ML estimates for materials that may not exist (not simulated directly):

We ran ML-HSE06 + SOC on the interface of InN with AlGaN (6.25% Al) on a (0001) GaN substrate (remark: this method failed a lab check) and found that its conduction band lineup (Al<sub>0.0625</sub>Ga<sub>0.9375</sub>N measured from InN) is 1.4 eV.